Ga₆InMg₃Sr₄Ge₆ (I4/mmm) by ML-r²SCAN => bulk modulus B0 50.2 GPa